{"formula": "amorphous Sb23Ge28Si10Se39", "xc": "ML-r2SCAN+D3", "remark": "a learned potential made the glass", "formation energy per atom (ΔE_f) [eV atom⁻¹]": -0.08}
{"formula": "stack of two Ta3TeCl7 monolayers", "xc": "ML-r2SCAN+rVV10", "remark": "this method failed a lab check", "separation work [J/m2]": 0.242}
{"formula": "Ga(010)/MgO(110) (rock salt type) stack", "xc": "ML-r2SCAN+rVV10", "remark": "this method failed a lab check", "work of interfacial separation per unit area [J/m2]": 1.54}
{"formula": "ordered Cd0.5Mg0.5Se", "sg": "#131", "xc": "ML-r2SCAN", "remark": "without LO-TO splitting", "highest Γ-point phonon frequency [cm-1]": 306}
{"formula": "Dy2OSeF2", "sg": "#143", "case": "at 300 K", "xc": "ML-r2SCAN", "lattice thermal conductivity without isotope scattering [W/m·K]": 3.3}
{"formula": "C13H17N3O", "sg": "#4", "case": "N-on-H antisite defect, in the growth that favours it most", "xc": "ML-r2SCAN with HSE06 band edges", "remark": "further charges may be stable", "defect formation energy with E_F halfway between the VBM and CBM [eV]": 0.78}
{"formula": "ZnSc2Te2Se2", "sg": "#202", "xc": "ML-r2SCAN+rVV10", "effective hole mass [m_0]": 0.43}
{"formula": "melt-quenched amorphous La31Hf18Co17P34 (at.%)", "xc": "ML-r2SCAN", "remark": "a learned potential made the glass", "formation energy per atom (E_form) [eV atom⁻¹]": -0.92}
{"formula": "Ba3CaFe3Co3Pt5", "sg": "#35", "xc": "ML-r2SCAN", "free-carrier plasma frequency [eV]": 2.17}
{"formula": "ML SnS2 supported on Pb(110)", "xc": "ML-r2SCAN+rVV10 with HSE06 band edges", "remark": "this method failed a lab check", "φ_Bn [eV]": 0.16}
{"formula": "Ag3NbS4", "sg": "P-43m", "case": "interstitial H", "xc": "ML-r2SCAN+rVV10 with HSE06 band edges", "remark": "further charges may be stable", "(1+/0) CTL above the VBM [eV]": 1.22}
{"formula": "Ba2LaPaO6", "sg": "#225", "case": "(110) surface plane, from the bulk band edges", "xc": "ML-HSE06", "E_vac − E_VBM [eV]": 5.61}